Calculated results with some random noise added

Calculations on the nearest-neighbour pair of Ga on the Zr sublattice and the Cl_O substitutional defect in monoclinic ZrO2 with approximate HSE06 yield a binding energy (positive if they attract) (Cl_O(-1) + Ga_Zr(-1) → Cl_O–Ga_Zr(-2)) of 1.53 eV.
With approximate r2SCAN, we obtain for N migration by the vacancy mechanism in Ga2O3 [C2/m] (β-phase, on O's site, paired with a vacancy of O, charge +1) a migration barrier (along [0 1 0]) of 1.46 eV.
Calculations on Ga migration by the vacancy mechanism in SiC [P63mc] (4H, on Si's site, paired with a vacancy of Si, charge -2, unpaired electrons: 3) with approximate r2SCAN (remark: The lowest form has the vacancy as far from the guest as the definition allows, so they may repel, and be kept together only by the definition; At the lowest form or the saddle a carrier is only weakly bound, and spreads over much of the supercell; If the spin changes on the way, to 1 unpaired electrons, the barrier in r2SCAN could be as low as 3.64 eV; If the spin changes on the way, to 1 unpaired electrons, the barrier in HSE06 could be as low as 3.52 eV) yield a migration barrier (within the (0 0 1) plane) of 3.99 eV.
Calculations on the Be_C-S_C pair in diamond (C) with approximate HSE06 yield a complex binding energy for total charge 0 of 6.2 eV.
Calculations on the S_O–V_O complex in the 0 charge state in SnO [P4/nmm] (tetragonal) with approximate HSE06 (remark: The lowest form's or the saddle's largest moves, in the smaller cell and then in HSE06, add up to over 0.8 Å, so HSE06's value is less sure) yield an energy barrier for diffusion (excluding formation) (within the (0 0 1) plane) of 1.2 eV.
Calculations on a complex of tantalum substituting for hafnium and a hydrogen interstitial in Hf0.5Zr0.5O2 in hafnia's polar orthorhombic form, with Hf and Zr in alternate (001) planes with approximate HSE06 (remark: some electrons of Ta_Hf–H_i(-3) may be the host's own) yield a distance of the -2/-3 level below the conduction band of 1.1 eV.
With approximate HSE06, we obtain for a complex of an Al_Hf substitution and substitutional Y on the Hf sublattice in polar orthorhombic HfO2 a defect-pair binding energy for Al_Hf(0) + Y_Hf(0) → Al_Hf–Y_Hf(0) of 1.72 eV.
Calculations on S on interstitial sites carrying total charge 0 in Si2N2O [Cmc21] (orthorhombic) with approximate r2SCAN yield an activation energy for migration (along [0 0 1]) of 0.94 eV.
Calculations on a complex of substitutional magnesium on the zinc sublattice and a V_In vacancy in InGaZnO4 [P2/m] (an ordered alloy) with approximate HSE06 (remark: Mg_Zn–v_In(-3) can rearrange into a lower defect; Mg_Zn–v_In can rearrange into a lower defect) yield a pair binding energy for a Fermi level at the conduction band's bottom of -0.15 eV.
Calculations on the nearest-neighbour configuration of Cd on the In sublattice and a single P atom replacing In in zinc-blende InP with approximate HSE06 yield a binding energy (positive if they attract) (Cd_In(-1) + P_In(+2) → Cd_In–P_In(+1)) of 0.12 eV.
With approximate HSE06, we obtain for substitutional Hf on the Al site paired with the Ca-on-Al substitution at nearest-neighbour distance in wurtzite AlN a location of ε(+1/0) above the valence band edge of 0.45 eV.
Calculations on the C_i defect and interstitial F side by side in diamond cubic Si with approximate HSE06 yield a complex binding energy, C_i(0) + F_i(-1) → C_i–F_i(-1) of 2.35 eV.